Estimates, from a fitted model

# ML-estimated lattice constant a [Å]; ML-estimated Debye temperature θ_D [kelvin]; ML-estimated incompressibility [gigapascals]; ML-estimated highest optical phonon frequency [cm⁻¹]; ML-estimated thermal conductivity [W/(cm K)]
Hf<sub>3</sub>Cu<sub>5</sub>B<sub>2</sub> (No. 127), 7.7, 340, 160, 552, 0.187
Ta<sub>5</sub>Mo<sub>3</sub> (No. 123), 3.08, 290, 220, 234, 0.68
NaTeAs (P4/nmm), 5.40, 170, 22, 235, 0.0091
Cs<sub>2</sub>SnBr<sub>5.5</sub>Cl<sub>0.5</sub> (No. 225), 11.1, 120, 11, 238, 0.00499
BiN (bismuth mononitride) (No. 225), 5.06, 250, 100, 209, 0.096
Ce<sub>2</sub>InPb<sub>2</sub> (No. 127), 8.6, 170, 52, 160, 0.0355
Ge2Rh2Sm (I4/mmm), 4.12, 320, 130, 280, 0.184
W<sub>0.9</sub>Nb<sub>0.1</sub>S<sub>2</sub> (No. 194), 3.12, 260, 59, 457, 0.51
Al<sub>3</sub>Pd (No. 229), 7.0, 430, 120, 373, 0.407
Ca<sub>2</sub>NiSO<sub>6</sub> (No. 225), 7.0, 500, 110, 1071, 0.0308
Nd<sub>2</sub>(Zn<sub>2</sub>Co)<sub>3</sub> (No. 189), 7.1, 270, 90, 239, 0.121
YAl<sub>4</sub>Ti<sub>2</sub> (No. 139), 6.6, 500, 100, 352, 0.203
DyAuMg (P-62m), 7.6, 200, 76, 229, 0.167
Sr2Ag3(SO)2 (I4/mmm), 4.13, 250, 66, 495, 0.0127
O<sub>1.3</sub>Cr<sub>1.7</sub>Ga (No. 216), 4.24, 430, 120, 521, 0.0500
ZrSi<sub>0.98</sub>Ge<sub>0.02</sub>O<sub>4</sub> (No. 141), 6.7, 720, 230, 1006, 0.126
Pb9I2O8F16 (R-3), 9.5, 170, 38, 702, 0.0053
Ba<sub>0.81</sub>La<sub>0.19</sub>EuF<sub>2.9</sub> (No. 221), 5.91, 250, 53, 321, 0.0167
Ti<sub>2</sub>Ni<sub>2</sub>As (No. 166), 7.0, 400, 160, 348, 0.099
IrO<sub>6</sub>OsCa<sub>2</sub> (No. 148), 6.6, 390, 180, 724, 0.0394
La<sub>1.46</sub>Gd<sub>0.54</sub>Ni<sub>7</sub> (No. 194), 5.40, 310, 130, 283, 0.159
Hf0.12Zr0.88 (P63/mmc), 3.96, 260, 90, 165, 0.175
Ag<sub>5</sub>B<sub>2</sub>S<sub>5</sub> (No. 216), 9.8, 160, 40, 870, 0.0053
Ca<sub>3</sub>Y<sub>2</sub>O<sub>5</sub>F<sub>2</sub> (No. 139), 4.16, 490, 110, 637, 0.0275